1. monoclinic AgZn4 (space group #11): ML-DFT (r2SCAN) bulk modulus 96 GPa
2. orthorhombic FeOBr (space group #59): ML-DFT (r2SCAN) mean electron mass 3 electron masses
3. In0.8125Ga0.1875As/In0.875Ga0.125As0.875P0.125 on In0.875Al0.125As(001): ML-HSE06+SOC (remark: this method failed a lab check) electron barrier from the first layer into the second 0.0 eV
4. Os (0001) in contact with PbF2 (111): ML-r2SCAN+rVV10 (remark: this method failed a lab check) work of separation 0.9 J/m²